1. Hf4In2GeSbN3 [P-42m]: ML-r2SCAN+rVV10 N(E_F) 0.253 per eV per atom
2. orthorhombic Mn3Nb4Fe8Si6Ir3 [No. 31]: ML-DFT-r2SCAN N(E_F) 0.446 per eV per atom